Task: estimate the ML-r²SCAN+rVV10 with HSE06 band edges result for Ir(001) bonded to Sc2Si2O7(111).
Answer: Ec − EF at the interface 2.72 eV

Q: What does ML-r2SCAN meta-GGA give for Ga5Al3 (C2/m)?
A: The ωp is 9.86 eV.